- a-In₂O₃–WO₃–Al₂O₃ (61.9 mol% In₂O₃, 30.5 mol% WO₃, 7.6 mol% Al₂O₃): ML-r²SCAN (remark: a learned potential made the glass) static dielectric constant 16
- Sr₃TeO₄Br₂ (#38): ML-r²SCAN predicted band gap 4.1 eV